Rb4Ba2Y8RhO19 (No. 82) / ML-HSE06 hybrid DFT / predicted E_gap 1.76 eV
indium sulfide (No. 166), (01-12) surface plane / ML-r2SCAN+rVV10 / IP 6.46 eV
ZnAl2O4(001) (spinel type) covered by Y(0001) / ML-r2SCAN+rVV10 with HSE06 band edges / Schottky barrier Φn 1.33 eV
aluminum (No. 194), dilute Pd dopant / ML-r2SCAN meta-GGA / E_sol relative to the pure solute element -1.43 eV
amorphous Hf25.1La6.7Ba2.1Al1.4O64.6 / ML-r2SCAN+rVV10 (remark: a learned potential made the glass) / mass per unit volume 8.24 g/cm3
CaF2(111) (fluorite type) covered by Tl(0001) / ML-r2SCAN+rVV10 with HSE06 band edges / Schottky barrier Φn 3.21 eV
NiW gate electrode on amorphous SiO2 / ML-r2SCAN meta-GGA (remark: a learned potential made the glass) / unrelaxed interfacial separation energy per unit area 0.99 J m⁻²
amorphous SiB:H (45 at.% Si, 37 at.% B and 18 at.% H, mass density 1.751 g cm⁻³) / ML-r2SCAN meta-GGA (remark: a learned potential made the glass) / static relative permittivity εr 12.2
amorphous Ta75Ni25 / ML-r2SCAN meta-GGA (remark: a learned potential made the glass) / ΔEf 0.04 eV atom⁻¹
tetragonal LaCuOSe(102) with a monoclinic SrBiO3(011) overlayer / ML-r2SCAN+rVV10 with HSE06 band edges / band offset VBM(SrBiO3) − VBM(LaCuOSe) -0.52 eV
SrNi2P4 (No. 139), interchange of one Sr atom and one Ni atom, charge: 0 / ML-r2SCAN meta-GGA / formation energy of a pair of neighbouring anti-site defects 4.66 eV
Mn2CoZn (No. 1), (1 3 -4) surface plane / ML-r2SCAN meta-GGA / vacuum work function 4.39 eV